Estimated by a model fitted to DFT

Task: estimate the estimated r²SCAN+rVV10 result for a film of MoSi2(101) (I4/mmm) on LaTe(100) (Fm-3m).
Answer: ideal work of separation (W_sep) 1.7 J m⁻²

Task: estimate the estimated r²SCAN+rVV10 result for a film of Ti2GaN(0001) (P63/mmc) on ZrSe3(001) (P21/m) (remark: this method failed a lab check: work of separation).
Answer: ideal work of separation (W_sep) 3.13 J m⁻²

Task: estimate the estimated r²SCAN+rVV10 result for a film of Rh(100) (Fm-3m) on NiS(02-21) (R3m).
Answer: ideal work of separation (W_sep) 3.17 J m⁻²

Task: estimate the estimated r²SCAN+rVV10 result for a film of Ni2In3(10-10) (P-3m1) on TbHg(110) (Pm-3m).
Answer: ideal work of separation (W_sep) 2.36 J m⁻²